Surrogate-model predictions:

ML-r2SCAN predicts that amorphous Al81Y19 oxide (remark: a learned potential made the glass) has an estimated Eg including tail states of 4.21 eV.
ML-r2SCAN predicts that V3Pd on top of AlN (000-1) has a γ_int of 2.28 J m-2.
ML-r2SCAN+rVV10 gives Ga3Sb13Sn14Zn2 [No. 38] an estimated energy band gap of 0.00 eV.
ML-r2SCAN predicts that amorphous Cr75Sb14Mg11 (remark: a learned potential made the glass; the modulus is about 15% above a fully relaxed glass's) has an elastic modulus of 83 GPa.
ML-r2SCAN with HSE06's shift gives amorphous Si0.84Ta0.09Ti0.07O2.04 (remark: a learned potential made the glass; this method failed a lab check) an estimated Tauc optical gap of 5.19 eV.
ML-r2SCAN+rVV10 predicts that rubidium tetraselenotungstate [No. 62] has a CBM effective mass of 1.08 m₀.
ML-r2SCAN+rVV10 predicts that the Ir (111)/NbSi2 (11−21) interface (remark: this method failed a lab check) has an interfacial work of separation of 4.86 J m-2.
ML-r2SCAN+rVV10 with HSE06 band edges predicts that a TiS2 contact to monolayer BiOBr (remark: this method failed a lab check) has a φBn of 1.07 eV.